The numbers that follow are not calculations or measurements: all are machine-learned estimates of what the specified method would give. Some random noise has been added.

In the case of a layer of Pt(111) on a substrate of La-ended La2SiO5(010) (X1 oxyorthosilicate structure) with Mg at an areal density of 11.3 nm^-2 sandwiched between them (remark: this method failed a lab check: a work of adhesion's change between two substrates), the relaxed film-substrate work of separation from ML-predicted r2SCAN+rVV10 is 1.7 J/m².
The work of separation that ML-predicted r2SCAN assigns to BeAl2O4(101) (olivine structure) coated with TiAl(101), with C at an areal density of 6.2 nm^-2 at the boundary (remark: not checked against measurements) is 1.54 J/m².
Using ML-predicted r2SCAN, we find that the work of separation for a layer of Pd(111) on a substrate of tetragonal zirconia-type HfO2(101) with Mn at a dose of 4.5e14 cm^-2 sandwiched between them (remark: not checked against measurements) is about 1.22 J/m².
ML-predicted r2SCAN+rVV10 predicts the interfacial work of separation for Nb(110) in contact with B-type pentoxide-type Nb2O5(111) across an interface containing 1/2 ML of N (remark: this method failed a lab check: a work of adhesion's change between two substrates) to be 1.46 J/m2.
System: Ba(110) on VC(110) (rock salt structure) with a sheet density of 3.7e14 H atoms per cm² where the two meet (remark: not checked against measurements); functional: ML-predicted r2SCAN; interfacial work of separation (both surfaces relaxed, impurity retained by the one that binds it more strongly): 2.0 J/m2.
This section concerns a film of Pt(111) on B-ended ReB2(0001) (rhenium diboride structure) with Mg at an areal density of 9.8 nm^-2 at the interface (remark: this method has passed no lab check, and failed one on pairs that react), whose relaxed film-substrate work of separation in ML-predicted r2SCAN+rVV10 is 3.1 J/m2.
For the relaxed interfacial work of separation of the Cu(111)/Al2O3(11-20) (corundum structure) stack with S at 0.16 monolayer coverage between the layers (remark: this method failed a lab check: a work of adhesion's change between two substrates), ML-predicted r2SCAN+rVV10 yields 0.76 J/m².
Applied to the AgMg(110)/N-ended Ta2N(11-21) (ε-Fe2N structure) interface with 2.9 atoms of F per square nanometre (remark: this method has passed no lab check, and failed one on pairs that react), ML-predicted r2SCAN+rVV10 gives the relaxed work of separation (impurity left on the energetically preferred surface) as 1.2 J/m2.
Q: What is the ML-predicted r2SCAN+rVV10 work of separation (relaxed separated slabs minus the joined interface, per unit area, with the impurity on its preferred side) for the W(110)-on-ZrN(001) (rock salt structure) interface carrying an amount of S equivalent to 0.42 ML (remark: this method has passed no lab check, and failed one on pairs that react)? A: 1.4 J/m².
At the ML-predicted r2SCAN level, the work of separation (relaxed separated slabs minus the joined interface, per unit area, with the impurity on its preferred side) for Sn(100) on rock salt-type HfN(001) with F at 2.7 atoms per nm² where the two meet (remark: not checked against measurements) is 0.2 J/m².
Checked the ML-predicted r2SCAN+rVV10 separation energy per unit area (after relaxation, impurity kept on the side that minimizes the energy) for the Ba(110)-on-B-ended aluminium diboride-type VB2(0001) interface carrying 1.50 ML of N (remark: this method has passed no lab check, and failed one on pairs that react) and got 2.0 J/m².
Q: What is the ML-predicted r2SCAN+rVV10 relaxed adhesion energy (work per area to split the interface, minimized over which surface keeps the impurity) for the W(110)-on-tungsten carbide-type TaN(10-10) interface carrying 2.4e14 atoms/cm² of Cl (remark: this method has passed no lab check, and failed one on pairs that react)? A: 0.5 J/m².
